ML estimates for materials that may not exist (not first-principles results).

Formula, Method, Remark, n-type Schottky barrier [eV]
ScRh deposited on β-Ga₂O₃(100), ML-r²SCAN with HSE06 band edges, this method failed a lab check, 0.06